Within ML-r2SCAN, HfCoIrGa (F-43m) is found to have an imaginary relative permittivity (2nk) at 633 nm of 12.2.

Within ML-r2SCAN, FrSr(CO3)F (P-6m2) is found to have an energy offset between the first and second valence bands of 0.204 eV.

HgGaAlS<sub>2</sub>Se<sub>2</sub> (P1) was studied in ML-r²SCAN + SOC, where its valence-band spin-splitting strength α<sub>v</sub> equals 0.1781 eV Å.

Within ML-HSE06+D3, SrLiCuTe<sub>2</sub> (Pnma) is found to have an estimated energy gap including spin-orbit interaction of 1.84 eV.

Within ML-r2SCAN, Sc<sub>5</sub>LiC<sub>4</sub> (C2/m) is found to have a bare intraband plasma frequency ħω_p of 1.39 eV.

A vacancy on the Sn sublattice (V<sub>Sn</sub>) in Cu<sub>2</sub>MgSnTe<sub>4</sub> (I-42m) (at the defect's most favorable μ limit) was studied in ML-r²SCAN+rVV10 with HSE06 band edges (remark: further charges may be stable), where its ΔE<sub>f</sub>(q = +2) with the Fermi energy at the VBM equals 2.12 eV.

Within ML-r²SCAN + SOC, Tl2SrMgCl6 (R-3) is found to have a valence-band spin-splitting strength α<sub>v</sub> of 0.0000 eV Å.

CaCrIr4P4 (P4/mmm) was studied in ML-r2SCAN, where its Debye characteristic temperature equals 392 K.

Within ML-r2SCAN, RbCaBi3SF10 (P42nm) is found to have an estimated slope of the minimum direct gap vs. ln(V/V<sub>0</sub>) of -0.62 eV.

Be2Br2F (C2/c) was studied in ML-r2SCAN, where its constant-volume specific heat (Cv, 298 K) equals 0.498 J/g·K.

Within ML-r²SCAN+rVV10 with HSE06 band edges, F on Te's site in GeTe (R3m) (remark: further charges may be stable) is found to have a donor ionization energy (+/0) of 0.12 eV.

La5Al2Zn (Immm) was studied in ML-r2SCAN, where its imaginary part of the interband dielectric function at 5 eV equals 5.27.

Within ML-r2SCAN, Pt4Mg2In (P21/m) is found to have a cohesive energy including spin-orbit coupling of 4.40 eV atom⁻¹.

Within ML-r²SCAN+rVV10, Sr<sub>2</sub>GaSbSe<sub>5</sub> (Cmc2<sub>1</sub>) is found to have a crystal binding energy relative to isolated atoms of 3.94 eV atom⁻¹.

Within ML-r²SCAN + SOC, C<sub>6</sub>H<sub>16</sub>Sn<sub>2</sub>N<sub>2</sub>S<sub>5</sub> (C2/c) is found to have an energy separation of the spin-split valence bands of 0.00 meV.

Within ML-HSE06+D3, K3Sr2US6 (C2/m) is found to have an average volume per atom of 26.5 Å³ per atom.